{"formula": "AuZnF₅", "sg": "C2/c", "xc": "ML-DFT (r2SCAN)", "effective mass of holes [m_0]": 2.35}
{"formula": "Ca7H5N4Tl", "sg": "C2/c", "xc": "ML-r²SCAN+rVV10", "predicted band gap [eV]": 1.55}
{"formula": "Al₀.₇₅Ga₀.₂₅Sb/Al₀.₅Ga₀.₅As₀.₃₁₂₅Sb₀.₆₈₇₅ grown on InAs(001)", "xc": "ML-HSE06+SOC", "remark": "this method failed a lab check", "VBO (Al₀.₇₅Ga₀.₂₅Sb relative to Al₀.₅Ga₀.₅As₀.₃₁₂₅Sb₀.₆₈₇₅) [eV]": 0.01}
{"formula": "Mg₃Rh₂Pd₂YSb₄", "sg": "Pm", "xc": "ML-r²SCAN+rVV10", "predicted band gap [eV]": 0.00}
{"formula": "glassy HfO₂–Nb₂O₅–Al₂O₃–Ta₂O₅ (86.4 mol% HfO₂, 6.2 mol% Nb₂O₅, 4 mol% Al₂O₃, 3.4 mol% Ta₂O₅)", "xc": "ML-DFT (r2SCAN)", "remark": "a learned potential made the glass", "static dielectric constant ε0": 19.1}
{"formula": "NaTlPuCl₆", "sg": "P3̄1c", "xc": "ML-hybrid DFT (HSE06)", "predicted band gap [eV]": 1.97}
{"formula": "PdCoO₂(0001) contact to KO(110)", "xc": "ML-r²SCAN+rVV10 with HSE06 band edges", "remark": "this method failed a lab check", "Ec − EF at the interface [eV]": 2.33}
{"formula": "4H SiC(112̄0) covered by MnPt(001)", "xc": "ML-r²SCAN+rVV10", "remark": "this method failed a lab check", "W_sep [J m⁻²]": 3.37}
{"formula": "(1 3 0)-oriented Sr₆MgAl₂ surface", "sg": "Immm", "xc": "ML-DFT (r2SCAN)", "WF [eV]": 2.68}
{"formula": "Sr3La2Ag3ScF18", "sg": "P3", "xc": "ML-PBE0", "predicted band gap [eV]": 5.98}
{"formula": "PON", "sg": "Cc", "xc": "ML-HSEsol", "predicted band gap [eV]": 6.77}
{"formula": "Mg₂Ge₃Se₈", "sg": "C2/m", "xc": "ML-DFT (r2SCAN)", "average LTC at 300 K excluding isotope scattering, from r2SCAN Boltzmann transport calculations [W/m-K]": 2.41}
{"formula": "largely disordered Lu₃Pd on HfO₂", "xc": "ML-DFT (r2SCAN)", "remark": "a learned potential made the glass", "unrelaxed work of separation [J m⁻²]": 4.41}
{"formula": "Ta9As", "sg": "P4/nmm", "xc": "ML-r²SCAN+rVV10", "plasma frequency ωp [eV]": 4.48}
{"formula": "BaGeS₂", "sg": "P2₁/c", "xc": "ML-r²SCAN+rVV10", "B0 [GPa]": 34.9}
{"formula": "PbClF(001) on Al₅C₃N(0001)", "xc": "ML-r²SCAN+rVV10 with HSE06 band edges", "VBO (PbClF relative to Al₅C₃N) [eV]": -3.42}
{"formula": "Tl₃Ca₂MnF₉", "sg": "P3̄m1", "xc": "ML-r²SCAN+U", "effective mass of holes [m_0]": 16.1}
{"formula": "YPd₂P₂", "sg": "I4/mmm", "xc": "ML-DFT (r2SCAN)", "bulk resistivity at room temperature [uOhm cm]": 22.6}
{"formula": "K₃Gd₃In₄NiS₁₃", "sg": "P6₃22", "xc": "ML-DFT (r2SCAN)", "B0 [GPa]": 38.8}
{"formula": "LuU₃O₁₀", "sg": "P1̄", "xc": "ML-r²SCAN+U", "E_form [eV per atom]": -3.46}
{"formula": "glassy Sc₃₆P₉N₅₅ (at.%, mass density 2.741 g cm⁻³)", "xc": "ML-DFT (r2SCAN)", "remark": "a learned potential made the glass", "static dielectric constant ε0": 17.5}
{"formula": "Hf₁₂Mn₂Ag₉Pd₃Au₉", "sg": "C2/m", "xc": "ML-DFT (r2SCAN)", "bulk resistivity at room temperature [uOhm cm]": 44.1}
{"formula": "Ag₅UCl₁₂", "sg": "P1̄", "xc": "ML-r²SCAN+rVV10", "E_form [eV per atom]": -1.07}
{"formula": "Sr₂ZnSeS₂", "sg": "Cmc2₁", "xc": "ML-r²SCAN+rVV10", "remark": "without LO-TO splitting", "highest phonon wavenumber at q = 0 (without LO–TO splitting) [cm⁻¹]": 305}
{"formula": "Co2NbFe4", "sg": "I4/mmm", "xc": "ML-DFT (r2SCAN)", "plasma frequency ωp [eV]": 3.80}
{"formula": "KTbS₂(101̄4) covered by Tl(101̄0)", "xc": "ML-r²SCAN+rVV10", "remark": "this method failed a lab check", "W_sep [J m⁻²]": 0.45}
{"formula": "CuNpO4", "sg": "P21/c", "xc": "ML-DFT (r2SCAN)", "effective mass of holes [m_0]": 5.4}
{"formula": "AuRe on Al₂O₃", "xc": "ML-DFT (r2SCAN)", "remark": "a learned potential made the glass", "unrelaxed work of separation [J m⁻²]": 0.54}
{"formula": "LuGaTe₃Pb₄O₁₈", "sg": "P2₁", "xc": "ML-DFT (r2SCAN)", "remark": "without LO-TO splitting", "highest phonon wavenumber at q = 0 (without LO–TO splitting) [cm⁻¹]": 768}
{"formula": "Na₃SbSe₄", "sg": "P4̄2₁c", "xc": "ML-r²SCAN+rVV10", "B0 [GPa]": 23.0}
{"formula": "Ga2AlN3", "sg": "Imm2", "case": "O on N's site", "xc": "ML-r²SCAN with HSE06 band edges", "remark": "further charges may be stable", "E(1+/0) - E_VBM [eV]": 3.71}
{"formula": "Sc₂TiNbCN₃", "sg": "P6₃mc", "case": "neutral vacancy on the N sublattice, nitrogen chemical potential at its upper limit", "xc": "ML-DFT (r2SCAN)", "energy of formation [eV]": 3.60}